Estimated by a model fitted to DFT

Q: What does ML-predicted HSE06 give for a single Cu atom replacing Ga adjacent to one Ni atom in an interstitial position in zinc-blende GaAs (remark: shallow levels aren't counted)?
A: The 0/-1 thermodynamic level (from VBM) is 0.7 eV.

Q: What does ML-estimated r2SCAN give for interstitial Cr diffusion in SiC (space group F-43m) (3C, charge +3)?
A: The migration barrier is 3.24 eV.

Task: estimate the estimated r2SCAN result for Al on the N site paired with a N vacancy in rock-salt ZrN.
Answer: migration energy 4.05 eV

Task: estimate the estimated HSE06 result for P on Hf's site next to a vacancy of Hf in ferroelectric orthorhombic HfO2.
Answer: Fermi-level-dependent binding energy at the host's own trapped hole's level 0.99 eV

Task: estimate the ML-estimated r2SCAN result for interstitially diffusing Mo with charge +3 in zinc-blende ZnS.
Answer: migration barrier 1.36 eV

Task: estimate the estimated r2SCAN result for Cu_int in the +3 charge state in SrTiO3 (space group I4/mcm) (tetragonal).
Answer: migration energy 1.73 eV

Q: What does ML-HSE06 give for the V_O defect as a nearest neighbour of C occupying one O site in fluorite CeO2 (remark: shallow levels aren't counted)?
A: The ε(0/-1) above the valence band maximum is 3.36 eV.

Task: estimate the estimated HSE06 result for Mo interstitial carrying total charge +3 in anatase TiO2.
Answer: migration barrier 1.63 eV

Task: estimate the ML-predicted HSE06 result for C at a site normally held by O next to a single F interstitial in rutile SnO2 (remark: shallow levels aren't counted).
Answer: +4/+3 transition level relative to the CBM (downward) 1.79 eV

Q: What does ML-HSE06 give for the Mo_Ga-Cr_i complex in beta-Ga2O3 (space group C2/m)?
A: The fixed-charge binding energy (q = +1) is 0.45 eV.

Task: estimate the ML-estimated HSE06 result for the first-neighbour pair formed by substitutional In on the Sn site and P on the Sn sublattice in romarchite (SnO).
Answer: binding energy in the neutral charge state 0.95 eV

Task: estimate the ML-predicted HSE06 result for Se on O's site next to Y on Si's site in hafnon (HfSiO4).
Answer: charge-neutral pair binding energy 1.89 eV